# Surrogate-model predictions for possibly hypothetical materials (not calculations)

With ML-r²SCAN, we obtain for Mn at infinite dilution in Sc (scandium) (No. 229) a solution energy referenced to the solute's elemental chemical potential of 0.2 eV.

Calculations on a dilute Cu solute in As (R-3m) with ML-r2SCAN+rVV10 yield a solution energy referenced to the solute's elemental chemical potential of 0.9 eV.

Calculations on Ca at infinite dilution in Zr (zirconium) (No. 191) with ML-r²SCAN yield a solution energy referenced to the solute's elemental chemical potential of 1.0 eV.

Calculations on Co at infinite dilution in Y (yttrium) (No. 194) with ML-r²SCAN yield a solution energy referenced to the solute's elemental chemical potential of 1.0 eV.

Calculations on Mg at infinite dilution in Ni (nickel) (No. 225) with ML-r²SCAN yield a solution energy referenced to the solute's elemental chemical potential of 0.0 eV.

Calculations on Pt at infinite dilution in Ir (iridium) (No. 225) with ML-r²SCAN yield a solution energy referenced to the solute's elemental chemical potential of 0.3 eV.

With ML-r2SCAN+rVV10, we obtain for Sc at infinite dilution in C (carbon) (No. 194) a solution energy referenced to the solute's elemental chemical potential of 5.1 eV.